Surrogate-model predictions

Compound; Space group; System; Theory; Remark; Trap level Et − Ev (5+/4+) [eV]
monoclinic hafnium(IV) oxide; P21/c; (As(O) + Cu(i)) complex; surrogate HSE06; shallow levels aren't counted; 1.49